Estimates, from a fitted model

# ML-estimated ionization energy [eV]; ML-estimated heat of formation [eV/atom]; ML-estimated melting point [K]; ML-estimated thermal conductivity [W/(m K)]; ML-estimated static relative permittivity
P2S3 is 6.54, -0.25, 580, 2.91, 7.4
potassium hafnium silver telluride (KHfAgTe3) is 4.25, -0.85, 1200, 0.57, 23.9
Sr2Sn2Te3Se2S is 5.68, -1.04, 1000, 0.446, 16.0
SnH5N2HgBr3 is 6.31, -0.49, 510, 0.72, 8.3
Zn1.8Sn0.2N2 is 5.56, -0.08, 1500, 8.4, 13.6
MgH4O3SIN3 is 6.86, -0.78, 580, 1.42, 4.98